Learned estimates of DFT results for known or invented materials.

ML-DFT (r2SCAN) predicts that the HfPd₂Au(001) surface in I4/mmm, tetragonal has a surface energy of 1.86 J/m². ML-DFT (r2SCAN) gives the LiGaSi₂(010) surface in Imm2, orthorhombic a surface energy of 0.83 J/m². ML-DFT (r2SCAN) gives the Ca₃TiO₅(112) surface in I4/mcm, tetragonal a surface energy of 1.00 J/m². ML-DFT (r2SCAN) predicts that the ZnGa₂GeP₄(103) surface in I-42m, tetragonal has a surface energy of 1.02 J/m².